Rough figures, taken from calculations and perturbed at random

formula, system, theory, remark, association energy for Ba_Hf(-2) + Ba_Hf(0) → Ba_Hf–Ba_Hf(-2) [eV]
monoclinic HfO2, single Ba atom replacing Hf and Ba substituting for Hf on neighbouring sites, approximate HSE06, Ba_Hf–Ba_Hf(-2) has rearranged away from the named sites; the host may rearrange around Ba_Hf(0), 1.11